Machine-learning estimates, not calculations

| Formula | Symmetry | Case | Method | Remark | Result |
|---|---|---|---|---|---|
| 4H-silicon carbide | - | Sc_Si-Al_C | ML-predicted DFT-HSE06 | shallow levels aren't counted | transition level ε(+3/+2) measured from the VBM 0.28 eV |
| baddeleyite-type hafnium oxide | - | N_i-Lu_Hf | ML-DFT-HSE06 | shallow levels aren't counted | transition level ε(−2/−4) measured from the VBM 3.92 eV |
| theta-alumina | - | V_Al-Sn_Al | surrogate DFT-HSE06 | shallow levels aren't counted | transition level ε(+2/+1) measured from the VBM 0.08 eV |
| monoclinic zirconia | - | K_i-Mo_Zr | ML-predicted DFT-HSE06 | shallow levels aren't counted | transition level ε(+2/+1) measured from the VBM 3.05 eV |
| wurtzite GaN | P63mc | Re on Ga's site next to interstitial N | estimated DFT-HSE06 | shallow levels aren't counted | transition level ε(+2/+1) measured from the VBM 1.05 eV |
| α-quartz silica | - | Fe_i-C_i | estimated DFT-HSE06 | shallow levels aren't counted | transition level ε(−1/−2) measured from the VBM 7.07 eV |
| cubic indium oxide | - | Y_In-B_In | ML-predicted DFT-HSE06 | shallow levels aren't counted | transition level ε(+1/0) measured from the VBM 0.75 eV |
| diamond cubic Si | Fd-3m | Pd on Si's site next to interstitial vanadium (V, which isn't a vacancy) | ML-estimated DFT-HSE06 | shallow levels aren't counted | transition level ε(0/−1) measured from the VBM 0.93 eV |
| carbon (C) | #227 | V_C-Cl_C | ML-DFT-HSE06 | shallow levels aren't counted | transition level ε(−1/−2) measured from the VBM 5.24 eV |
| gallium arsenide (GaAs) | - | Ni_i-Zn_Ga | estimated DFT-HSE06 | shallow levels aren't counted | transition level ε(0/−1) measured from the VBM 0.57 eV |
| beta-silicon nitride | - | Mn_i-Fe_Si | surrogate DFT-HSE06 | shallow levels aren't counted | transition level ε(+2/+1) measured from the VBM 0.54 eV |